Estimated by a model fitted to DFT

We ran surrogate r2SCAN on Cr(Si) diffusing via V(Si) carrying total charge +3 in SiC (3C) and found that its migration enthalpy is 5.71 eV.